# Values estimated by a neural network (not simulated directly)

With ML-DD-RSH-CAM, we obtain for an O substitutional on Be in BeSnAsP in I2_12_12_1, No. 24 (remark: further charges may be stable) a transition level above valence band (0/-1) of 0.7 eV.

With ML-hybrid DFT (HSE06), we obtain for a Mg substitutional on Ga in HgGa4Sb4Te in R3m, No. 160 (remark: further charges may be stable) a transition level above valence band (0/-1) of 0.0 eV.

With ML-r2SCAN with HSE06 band edges, we obtain for a Fe substitutional on Zr in CaZrO3 in Pnma, No. 62 (remark: further charges may be stable) a transition level above valence band (0/-1) of 1.9 eV.

Calculations on O vacancy in CaTiO3 in P21/c with ML-DD-RSH-CAM (remark: further charges may be stable) yield a transition level above valence band (0/-1) of 5.6 eV.

Calculations on a Fe substitutional on Ge in high-temperature BaGeO3 with ML-r2SCAN with HSE06 band edges (remark: further charges may be stable) yield a transition level above valence band (0/-1) of 2.9 eV.

Calculations on Os on Te's site in MgMoTeO6 in P21212 with ML-r2SCAN+rVV10 with HSE06 band edges (remark: further charges may be stable) yield a transition level above valence band (0/-1) of 2.8 eV.

With ML-hybrid DFT (HSE06), we obtain for a Ge substitutional on Sb in half-Heusler TbPtSb (remark: further charges may be stable; 4f levels left out) a transition level above valence band (0/-1) of 0.0 eV.

With ML-r2SCAN with HSE06 band edges, we obtain for a Ga substitutional on Ti in Ti(SeO3)2 in P2_1/c, No. 14 (remark: further charges may be stable) a transition level above valence band (0/-1) of 0.9 eV.

Calculations on a vacancy on the In sublattice in KMg2InS4 in I-42m, No. 121 with ML-r2SCAN with HSE06 band edges (remark: further charges may be stable) yield a transition level above valence band (0/-1) of 1.8 eV.

With ML-DD-RSH-CAM, we obtain for a vacancy on the O sublattice in Li5Cd2GaGe2O10 in P2_1, No. 4 (remark: further charges may be stable) a transition level above valence band (0/-1) of 6.0 eV.

With ML-hybrid DFT (HSE06), we obtain for a N substitutional on O in Sr4Gd2O7 in P2_1/c, No. 14 (remark: further charges may be stable) a transition level above valence band (0/-1) of 2.2 eV.

Calculations on Ca vacancy in Ca3GaAs3 in Pnma with ML-DD-RSH-CAM (remark: further charges may be stable) yield a transition level above valence band (0/-1) of 0.0 eV.

With ML-r2SCAN+rVV10 with HSE06 band edges, we obtain for a C substitutional on Se in BaGa2Se4 in Cc, No. 9 (remark: further charges may be stable) a transition level above valence band (0/-1) of 1.3 eV.

Calculations on S on Hf's site in CaHfS3 in Pnma with ML-r2SCAN+rVV10 with HSE06 band edges (remark: further charges may be stable) yield a transition level above valence band (0/-1) of 1.4 eV.

With ML-r2SCAN+rVV10 with HSE06 band edges, we obtain for a Mn substitutional on Sn in La3CuSnSe7 in P6_3, No. 173 (remark: further charges may be stable) a transition level above valence band (0/-1) of 0.6 eV.

With ML-r2SCAN+rVV10 with HSE06 band edges, we obtain for a N substitutional on S in NbP2S6 in P1, No. 1 (remark: further charges may be stable) a transition level above valence band (0/-1) of 0.7 eV.